Estimated by a model fitted to DFT

osmium(0001) in contact with strontium stannate (001) (orthorhombic perovskite structure) was studied in ML-predicted r2SCAN+rVV10 (remark: this method failed a lab check: a work of adhesion's change between two substrates), where its work of separation equals 2.1 J m-2.
Within ML-predicted r2SCAN+rVV10, cubic silicon(111)/hexagonal zinc sulfide (0001)A is found to have a work of separation of 1.5 J m-2.
Within ML-predicted r2SCAN+rVV10, cubic ZrMo2(111)/fluorite-type PtIn2(111) is found to have a work of separation of 3.1 J m-2.
Within ML-predicted r2SCAN+rVV10, A15 trichromium silicide (100)/tetragonal cobalt distannide (110) is found to have a work of separation of 3.1 J m-2.